Estimated by a model fitted to DFT

m-HfO2, single Ta atom replacing Hf directly beside the C_i defect | estimated HSE06 (remark: shallow levels aren't counted) | +5/+3 level, VBM-referenced: 2.53 eV
3C-SiC (F-43m), first-neighbour pair formed by Bi occupying one Si site and the In-on-C substitution | ML-HSE06 | complex binding energy, Bi_Si(+1) + In_C(-1) → Bi_Si–In_C(0): 0.59 eV
Si2N2O (Cmc21), single As atom replacing O directly beside a single Si vacancy | ML-HSE06 | binding energy (positive if they attract) (As_O(+1) + v_Si(+1) → As_O–v_Si(+2)): 6.87 eV
low quartz (SiO2), complex of C at a site normally held by Si and substitutional Te on the O site at nearest-neighbour separation | ML-estimated HSE06 | binding energy (attraction positive) for C_Si(0) + Te_O(+1) → C_Si–Te_O(+1): 2.04 eV
diamond cubic Si (Fd-3m), nearest-neighbor pair of platinum at a silicon site and beryllium substituting for silicon | ML-estimated HSE06 | binding energy (positive if they attract) (between neutral defects): 2.36 eV
InGaZnO4 (P2/m), nearest-neighbor pair of an oxygen atom at an interstitial site and a vacancy on the gallium site, an ordered alloy | ML-HSE06 | binding energy (positive if they attract) (v_Ga(-2) + O_i(0) → v_Ga–O_i(-2)): 1.55 eV
zinc-blende SiGe, nearest-neighbour configuration of an extra Na atom between lattice sites and substitutional Sb on the Si site, an ordered alloy | surrogate HSE06 | fixed-charge binding energy (q = +2): -0.28 eV
wurtzite ZnO (P63mc), As_Zn-Li_Zn pair | estimated HSE06 | binding energy (positive if they attract) (As_Zn(+2) + Li_Zn(-1) → As_Zn–Li_Zn(+1)): 1.07 eV
zinc-blende ZnSe, one C atom in an interstitial position immediately neighbouring substitutional Li on the Zn site | ML-HSE06 (remark: shallow levels aren't counted) | 0/-1 charge-state transition energy above the VBM: 1.2 eV
rhombohedral LaAlO3 (R-3c), Ge_Al-Y_Al complex | surrogate HSE06 (remark: shallow levels aren't counted) | ε(+1/0) above the valence band maximum: 4.98 eV
zinc-blende InP, lithium in place of one indium atom next to tin in place of one indium atom | estimated HSE06 | binding energy for Li_In(-1) + Sn_In(+1) → Li_In–Sn_In(0): 0.37 eV
diamond, interstitial Ru atoms in the +1 charge state | ML-estimated r2SCAN | migration barrier: 2.08 eV
bixbyite In2O3, Mn on In's site next to interstitial Li | ML-HSE06 | neutral binding energy: 0.15 eV
2H-MoS2 (P63/mmc), Li on Mo's site next to Ti on Mo's site | ML-predicted HSE06 (remark: shallow levels aren't counted) | location of ε(-2/-3) above the valence band edge: 1.18 eV
zinc-blende GaP, complex of K on the Ga site and Si at a P site | ML-estimated HSE06 | pair binding energy (K_Ga(-2) + Si_P(-1) → K_Ga–Si_P(-3)): -1.06 eV
YOF (R-3m), migration of interstitial platinum, rhombohedral, charge 0 | ML-r2SCAN | rate-limiting migration barrier: 1.36 eV
cubic BN, Be on the B sublattice directly beside Ag substituting for B | ML-estimated HSE06 (remark: shallow levels aren't counted) | transition level above valence band (-2/-3): 3.66 eV
hafnon, HfSiO4, As_Hf-Sr_Hf pair | estimated HSE06 (remark: shallow levels aren't counted) | ε(+1/0) above the valence band maximum: 0.86 eV
wurtzite BeO, nearest-neighbor pair of P replacing an O atom and As replacing a Be atom | ML-predicted HSE06 (remark: shallow levels aren't counted) | transition level above valence band (+5/+4): 0.15 eV
bixbyite Y2O3, Nb at a site normally held by Y in the first coordination shell of the C interstitial | ML-estimated HSE06 | complex binding energy, Nb_Y(+1) + C_i(0) → Nb_Y–C_i(+1): 1.47 eV
diamond-cubic Ge (Fd-3m), Al_Ge-Na_i pair | estimated HSE06 | binding energy evaluated at the conduction band's bottom: 0.38 eV
AlAs (F-43m), interstitial Nb diffusion, zinc-blende, charge +2 | ML-predicted r2SCAN | hopping barrier for long-range diffusion: 2.01 eV
WSe2 (P63/mmc), migration of interstitial boron, bulk 2H, charge -1 | ML-predicted r2SCAN | diffusion barrier: 1.28 eV
2H-WS2, Fe on W's site next to Ge on W's site | surrogate HSE06 | neutral complex dissociation energy: -0.03 eV